Surrogate-model predictions:

Task: estimate the ML-r²SCAN result for Mg2N2OPb (space group Cc, no. 9).
Answer: shear modulus G 49 GPa

Task: estimate the ML-r2SCAN+rVV10 result for a-Si23.6Al15.8O40N20.6 (remark: a learned potential made the glass).
Answer: formation energy relative to the pure elements -2.33 eV per atom

Task: estimate the ML-r²SCAN result for the (130) surface of Nb3Sn (space group I-4).
Answer: electron work function 4.01 eV

Q: What does ML-GGA-PBEsol give for LaNi3O19Re6 (space group C2/c, no. 15)?
A: The intrinsic resistivity at 300 K is 81 micro-ohm cm.

Q: What does ML-r²SCAN give for Ta3ZnPd16Pt12 (space group I4/mmm)?
A: The formation enthalpy is -0.38 eV per atom.

Task: estimate the ML-HSE result for NaFe(TeO4)F·2H2O (space group P2_1/m, no. 11).
Answer: high-frequency dielectric constant 2.83

Q: What does ML-r2SCAN+rVV10 with HSE06 band edges give for Mo(110)/BeO(10−10)?
A: The φBn is 5.09 eV.

Q: What does ML-r²SCAN give for amorphous Ta48Al34La18 oxide (remark: a learned potential made the glass)?
A: The energy of formation (E_form) is -3.17 eV per atom.

Q: What does ML-r2SCAN+rVV10 give for Ta6Zn2Fe4O21 (space group P-62m)?
A: The shear modulus G is 67 GPa.

Q: What does ML-r²SCAN give for GaGe2Ir2 (space group Ccce, no. 68)?
A: The bulk elastic modulus is 177 GPa.

Q: What does an ML model of a learned potential give for amorphous germanium-silicon-selenium-sulfur (22 at.% Ge, 22 at.% Si, 35 at.% Se and 21 at.% S)?
A: The specific mass is 3.21 g cm⁻³.

Task: estimate the ML-HSE06+SOC result for the In0.1875Al0.5Ga0.3125N/In0.0625Al0.8125Ga0.125N heterojunction, coherently strained to (10−10)-oriented In0.25Ga0.75N (remark: this method failed a lab check).
Answer: valence band offset ΔEv (positive if lower in In0.0625Al0.8125Ga0.125N) 0.19 eV